According to ML-r²SCAN, amorphous silicon tantalum boron oxynitride (Si0.8Ta0.15B0.05O0.667N0.922) (remark: a learned potential made the glass) has a static dielectric constant ε0 of 8.4.
At the ML-r²SCAN level, amorphous Zr0.43Li0.36P0.12Si0.09O1.52 (remark: a learned potential made the glass) shows a static dielectric constant ε0 of 13.6.